# Surrogate-model predictions for real and hypothetical materials

[ML-DFT (r2SCAN)] VMgB2S7 (No. 14): effective mass of a hole (m*h) = 5 mₑ
[an ML model of a dielectric-dependent hybrid + spin-orbit coupling] K0.5Na0.5NbO3/LaAlO3 on BaSnO3(001) (remark: this method failed a lab check): band offset VBM(K0.5Na0.5NbO3) − VBM(LaAlO3) = 0.2 eV
[ML-r2SCAN+rVV10] V8TaTe12Cl15O27 (No. 42): rigidity modulus = 19 GPa
[ML-r2SCAN+rVV10 with HSE06 band edges] R-3m Sr3V2O8(0001) on Fm-3m CaF2(110): band offset VBM(Sr3V2O8) − VBM(CaF2) = 2.6 eV
[ML-hybrid DFT (HSE06)] Y2Re(NH3)10Cl10 (C2/m): estimated Eg = 3.3 eV
[ML-vdW-DF3-opt2] Sc6AgS4 (No. 139): E_form = -1.5 eV atom⁻¹
[ML-DFT (r2SCAN)] melt-quenched amorphous 65.3B2O3-34.7TiO2 (mol%) (remark: a learned potential made the glass): static relative permittivity εr = 5.8
[ML-DFT (r2SCAN)] RbBiZnTe3 (Cmcm), (130) surface: valence band maximum below the vacuum level = 4.8 eV
[ML-hybrid DFT (HSE06)] Ge3Mo2Se2O16 (No. 4): E_form = -1.5 eV atom⁻¹
[an ML model of the study of a defect (r2SCAN+rVV10, against HSE06's band edges)] ordered Sb2Se1.5S1.5 (No. 26), Sn substituting for Sb (remark: further charges may be stable): ΔHf of the defect at EF = E_VBM + Eg/2 in its most favorable growth limit = 0.3 eV
[ML-hybrid DFT (HSE06)] melt-quenched amorphous Ge47Si18Te35 (remark: a learned potential made the glass): estimated bandgap energy with band tails omitted = 1.4 eV
[ML-r2SCAN on a learned potential's paths] Ga2Ca3P4 (No. 58), interstitial Ca (Ca_{i}) diffusion, ion charge: 3, path: the easiest: migration energy ΔEm = 0.8 eV
[ML-DFT (r2SCAN)] Re (P63/mmc), dilute Hf solute: heat of solution ΔH_sol from the pure element = 0.3 eV
[ML-r2SCAN+rVV10] melt-quenched amorphous 63.8ZnO-8.1Ga2O3-17.3MgO-10.8SiO2 (mol%) (remark: a learned potential made the glass): tensile modulus = 95 GPa
[ML-r2SCAN+rVV10] 1L-PbI2 on a Re(0001) electrode: unrelaxed separation energy per unit area = 0.7 J m⁻²
[ML-DFT (r2SCAN)] Al3CoRu2 (No. 65): bulk modulus K = 205 GPa
[ML-DFT (r2SCAN)] KPmS2 (Cc) (remark: without LO-TO splitting): highest phonon wavenumber at q = 0 (without LO–TO splitting) = 265 cm^-1
[ML-r2SCAN+rVV10 with HSE06 band edges] 1L-WSi2N4 on a MoSi2(110) electrode (remark: this method failed a lab check): φBn = 0.8 eV
[ML-DFT (r2SCAN)] Sc2CaSrO5 (No. 160): electron band mass = 1.0 mₑ
[ML-HSE06 + spin-orbit coupling] InGaAs (In fraction 0.875)/In0.1875Al0.8125As0.9375Sb0.0625 interface grown on GaAs(001) (remark: this method failed a lab check): band offset VBM(In0.875Ga0.125As) − VBM(In0.1875Al0.8125As0.9375Sb0.0625) = 0.5 eV
[ML-r2SCAN+rVV10] Pb(001) on top of CoSi2(110) (remark: this method failed a lab check): ideal work of separation = 1.5 J m⁻²
[ML-r2SCAN+rVV10] TiN(001) on top of YF3(111) (remark: this method failed a lab check): ideal work of separation = 0.9 J m⁻²
[ML-DFT (r2SCAN)] Co3B4 (No. 71), (112) slab: γ_surf = 1.8 J m⁻²
[ML-HSE06 + spin-orbit coupling] Al0.375Ga0.625As0.8125P0.1875/Al0.875Ga0.125As0.5625P0.4375 on GaAs(001) (remark: this method failed a lab check): band offset VBM(Al0.375Ga0.625As0.8125P0.1875) − VBM(Al0.875Ga0.125As0.5625P0.4375) = 0.4 eV